KNa4CuO2Se (space group Imma)
functional: ML-DFT-r2SCAN
remark: without LO-TO splitting
highest zone-center phonon: 652 cm-1

BaY₂TiO₆ (space group P3m1), antisite titanium on the yttrium sublattice, defect formation energy minimized over growth conditions
functional: ML-r2SCAN with HSE06 band edges
remark: further charges may be stable
formation energy with Fermi level in mid gap: -0.9 eV